Sc6W7 (Cmcm); ML-r²SCAN; minimum unscreened ħω_p over polarizations 1.90 eV
YAu2Ca3 (No. 12); ML-r²SCAN; minimum unscreened ħω_p over polarizations 2.21 eV